Estimates for ideal, clean interfaces

## Pm-3m TmAu(100) on R-3c LaCuO3(01-12)
surrogate r²SCAN+rVV10 results
interfacial work of separation: 6.45 J/m2

## P6/mmm LaCu2(0001) on C2/m As2Te3(001)
surrogate r²SCAN+rVV10 results
remark: this method failed a lab check: work of separation
interfacial work of separation: 2.19 J/m2

## tetragonal Hf3Si2(100)/cubic Cu(110) junction
surrogate r²SCAN+rVV10 results
interfacial work of separation: 3.82 J/m2

## P63/mmc InGaO3(0001) on P-3m1 Cs2PtC2(10-10)
surrogate r²SCAN+rVV10 results
interfacial work of separation: 0.68 J/m2

## orthorhombic Cu2CdSiSe4(010)/rhombohedral NaYS2(0001) junction
surrogate r²SCAN+rVV10 results
interfacial work of separation: 0.39 J/m2

## I-42d AgAlS2(101) on I4/mmm Bi2O2Te(103)
surrogate r²SCAN+rVV10 results
interfacial work of separation: 0.78 J/m2

## cubic TbHg(110)/tetragonal NiF2(110) junction
surrogate r²SCAN+rVV10 results
remark: this method failed a lab check: work of separation
interfacial work of separation: 1.5 J/m2

## tetragonal BaNb4O6(100)/orthorhombic SiSe2(110) junction
surrogate r²SCAN+rVV10 results
remark: this method failed a lab check: work of separation
interfacial work of separation: 0.48 J/m2

## Y(0001) on C54-type TiSi2(111)
surrogate r²SCAN+rVV10 results
remark: this method has passed no lab check, and failed one on pairs that react
interfacial work of separation: 2.94 J/m2

## cubic ZrMo2(110)/rhombohedral NdAlO3(10-14) junction
surrogate r²SCAN+rVV10 results
remark: this method failed a lab check: work of separation
interfacial work of separation: 2.56 J/m2

## R-3m Pt2Te3(0001) on P21/c SrBiO3(011)
surrogate r²SCAN+rVV10 results
remark: this method failed a lab check: work of separation
interfacial work of separation: 0.31 J/m2

## orthorhombic Ba3P4(010)/trigonal SrMg2N2(0001) junction
surrogate r²SCAN+rVV10 results
interfacial work of separation: 0.63 J/m2